Surrogate-model predictions

beta-Ga2O3, iron in place of one gallium atom next to substitutional titanium on the gallium sublattice
functional: ML-predicted HSE06
remark: shallow levels aren't counted
transition level below conduction band (+1/0): 0.9 eV